compound, functional, remark, result
HgSe/In0.5625Al0.4375As interface on GaSb(001), ML-HSE06 + SOC, this method failed a lab check, conduction band discontinuity ΔEc (positive if higher in In0.5625Al0.4375As) 0.99 eV
In0.1875Al0.8125As0.625P0.375/Ge interface on InP(110), ML-HSE06 + SOC, this method failed a lab check, conduction band discontinuity ΔEc (positive if higher in Ge) -0.59 eV
Hg0.5625Cd0.0625Mg0.375Te/Hg0.5Mg0.5S0.25Te0.75 interface on CdTe(001), ML-HSE06 + SOC, this method failed a lab check, conduction band discontinuity ΔEc (positive if higher in Hg0.5Mg0.5S0.25Te0.75) -0.01 eV
MgSe/Al0.5625Ga0.4375P0.3125Sb0.6875 interface on In0.375Ga0.625As(001), ML-HSE06 + SOC, this method failed a lab check, conduction band discontinuity ΔEc (positive if higher in Al0.5625Ga0.4375P0.3125Sb0.6875) 0.02 eV